Estimated by a model fitted to DFT

At the estimated r²SCAN+rVV10 level, P63mc KSnAs(10-10) on Cmcm Sr3Sn2O7(100) shows a separation work of 0.72 J/m2.

At the estimated r²SCAN+rVV10 level, ZrPtGe (001) (Pnma) on top of TeO<sub>2</sub> (110) (P4<sub>1</sub>2<sub>1</sub>2) (remark: this method failed a lab check: work of separation) shows a separation work of 2.1 J/m2.

According to estimated r²SCAN+rVV10, Ni<sub>3</sub>Se<sub>2</sub> (11-20) (R32) on top of GeO<sub>2</sub> (110) (P4<sub>2</sub>/mnm) (remark: this method failed a lab check: work of separation) has a separation work of 1.52 J/m2.

According to estimated r²SCAN+rVV10, CuAu (110) (P4/mmm) on top of Li (111) (Im-3m) has a separation work of 2.39 J/m2.

According to estimated r²SCAN+rVV10, PbTiO<sub>3</sub> (100) (P4mm) on top of KYS<sub>2</sub> (0001) (R-3m) has a separation work of 0.49 J/m2.

According to estimated r²SCAN+rVV10, TiSb<sub>2</sub> (101) (I4/mcm) on top of LaMg (110) (Pm-3m) has a separation work of 2 J/m2.

According to estimated r²SCAN+rVV10, V<sub>3</sub>Si (110) (Pm-3n) on top of Ru (10-10) (P6<sub>3</sub>/mmc) has a separation work of 5.74 J/m2.

According to estimated r²SCAN+rVV10, Pd (100) (Fm-3m) on top of RbAlF<sub>4</sub> (001) (P4/mbm) (remark: this method failed a lab check: work of separation) has a separation work of 0.17 J/m2.

At the estimated r²SCAN+rVV10 level, the interface between Ce (111) and HfSi<sub>2</sub> (111) (C49 structure) (remark: this method has passed no lab check, and failed one on pairs that react) shows an ideal work of separation (W<sub>sep</sub>) of 3.06 J/m2.

At the estimated r²SCAN+rVV10 level, BaMg<sub>2</sub>Sb<sub>2</sub> (10-11) (P-3m1) on top of Li<sub>3</sub>Sb (100) (Fm-3m) shows a separation work of 0.95 J/m2.

At the estimated r²SCAN+rVV10 level, ThRh<sub>3</sub> (111) (Pm-3m) on top of Pt<sub>2</sub>Te<sub>3</sub> (0001) (R-3m) shows a separation work of 2.06 J/m2.

According to estimated r²SCAN+rVV10, CuAu(101) on SrF2(110) (fluorite structure) (remark: this method failed a lab check: a work of adhesion's change between two substrates) has an ideal work of separation (W<sub>sep</sub>) of 0.46 J/m2.